ML estimates for known or invented materials (not first-principles results)

Calculations on Dy₃Y₅O₁₂ (P1) with ML-HSE06 hybrid DFT yield an electronic permittivity of 3.56.
Calculations on Ca₈Lu₁₀Pb₁₂O₃₅ (Pccn) with ML-r2SCAN meta-GGA yield an electronic permittivity by r2SCAN of 4.73.
Calculations on Y₃Mn₃CoTe₄O₂₂ (Pnma) with ML-HSE06 hybrid DFT yield an electronic permittivity of 4.18.
Calculations on KTeOF₅ (P1) with ML-r2SCAN meta-GGA yield an electronic permittivity of 2.03.
Calculations on BaAlO(BO3) (Ccc2) with ML-r2SCAN meta-GGA yield an electronic permittivity by r2SCAN of 2.67.
Calculations on GaF₃ (Pm3̄m) with ML-r2SCAN+U and HSE06 yield an electronic permittivity of 2.05.
Calculations on MgGa₂O₄ (Pnma) with ML-HSE06 hybrid DFT yield an electronic permittivity of 3.63.
Calculations on Zr₂Pt₂AlSb (P4₁2₁2) with ML-r2SCAN meta-GGA yield an electronic permittivity of 17.2.